Rough figures, taken from calculations and perturbed at random.

Approximate r²SCAN bulk-to-interface segregation energy ΔE_seg (In0.5Ga0.5As bulk reference) for As- or P-site Te at the In0.5Ga0.5As-on-InP(001) interface (1.43·10¹⁴ at./cm²): about 0.1 eV.
Here the interface segregation energy E_seg with respect to bulk Si for the Ge/Si(111) heterojunction with C on an interfacial Ge or Si site (1.95·10¹⁴ at./cm²) is given by approximate r²SCAN as about 0.0 eV.
Checked the approximate HSE bulk-to-interface segregation energy ΔE_seg (GaAs bulk reference) for substitutional C on the As site at the AlAs/GaAs(001) interface (1.56·10¹⁴ at./cm²) and got about -0.50 eV.
Within the approximate HSE approximation, the bulk-to-interface segregation energy ΔE_seg (In0.5Ga0.5P bulk reference) for Sc substituting for Al, Ga or In at the In0.5Al0.5P/In0.5Ga0.5P(001) interface (1.55·10¹⁴ at./cm²) takes the value about -0.07 eV.
This section concerns C in place of As at the interface of AlAs on GaAs(001) (1.56×10¹⁴ per cm²), whose bulk-to-interface segregation energy ΔE_seg (GaAs bulk reference) in approximate r²SCAN is -0.5 eV.
Applied to the copper interstitial at the interface between Al0.5Ga0.5As and the GaAs(001) substrate (0.78·10¹⁴ at./cm²), approximate r²SCAN gives the bulk-to-interface segregation energy ΔE_seg (GaAs bulk reference) as -0.2 eV.
For the bulk-to-interface segregation energy ΔE_seg (In0.25Ga0.75As bulk reference) of substitutional O on the As site at the In0.25Ga0.75As/GaAs(001) interface (0.78·10¹⁴ at./cm²), approximate r²SCAN yields about 0.11 eV.
